Estimated by a model fitted to DFT

| compound | theory | remark | result |
|---|---|---|---|
| Pm-3m LaSn3(111) on P4/mmm CuAu(101) | surrogate r2SCAN+rVV10 | - | interface separation energy 1.96 J m⁻² |
| Fm3̄m PbS(100) with a R3̄m TlBiS₂(101̄4) overlayer | surrogate r2SCAN+rVV10 | - | interface separation energy 0.87 J m⁻² |
| P6/mmm YCo₅(101̄0) with an I4/mmm In(001) overlayer | surrogate r2SCAN+rVV10 | - | interface separation energy 3.14 J m⁻² |
| Pm3̄m SrMg(111) with a C2/m CoGe(001) overlayer | surrogate r2SCAN+rVV10 | - | interface separation energy 2.57 J m⁻² |
| Os(0001) on Al2O3(11−20) (corundum structure) | surrogate r2SCAN+rVV10 | this method failed a lab check: a work of adhesion's change between two substrates | work of interfacial separation per unit area 1.51 J m⁻² |
| I4₁/amd Mo₂N(100) with a Fm3̄m Al(100) overlayer | surrogate r2SCAN+rVV10 | - | interface separation energy 2.95 J m⁻² |
| Ga(010) on O-ended PdCoO2(0001) (delafossite structure) | surrogate r2SCAN+rVV10 | this method has passed no lab check, and failed one on pairs that react | work of interfacial separation per unit area 3.21 J m⁻² |
| Pm3̄m Ti₃InN(111) with a Pbcn W₂C(101) overlayer | surrogate r2SCAN+rVV10 | - | interface separation energy 4.53 J m⁻² |
| Pm3̄m Sr₃BiN(100) with a Fm3̄m Rb₂TeCl₆(100) overlayer | surrogate r2SCAN+rVV10 | - | interface separation energy 0.51 J m⁻² |
| F4̄3m AlP(110) with a Pmmn Cu₃Al(001) overlayer | surrogate r2SCAN+rVV10 | this method failed a lab check: work of separation | interface separation energy 1.56 J m⁻² |
| V(110) on In2O3(11−20) (corundum structure) | surrogate r2SCAN+rVV10 | this method failed a lab check: a work of adhesion's change between two substrates | work of interfacial separation per unit area 4.28 J m⁻² |
| Fd3̄m C(100) with an I4̄3m Pd₁₆S₇(110) overlayer | surrogate r2SCAN+rVV10 | this method failed a lab check: work of separation | interface separation energy 4.54 J m⁻² |
| I-4 Cu2ZnGeTe4(100) on I-4 ZnIn2Se4(100) | surrogate r2SCAN+rVV10 | - | interface separation energy 1.02 J m⁻² |
| P4/nmm LaOF(001) on Fd-3m ZnGa2O4(100) | surrogate r2SCAN+rVV10 | - | interface separation energy 2.35 J m⁻² |
| Zn(0001) on Ti2N(101) (anti-rutile structure) | surrogate r2SCAN+rVV10 | this method has passed no lab check, and failed one on pairs that react | work of interfacial separation per unit area 2.53 J m⁻² |
| Pnma Sr₂Sn(001) with a R3̄c Ni₃C(011̄2) overlayer | surrogate r2SCAN+rVV10 | this method failed a lab check: work of separation | interface separation energy 2.34 J m⁻² |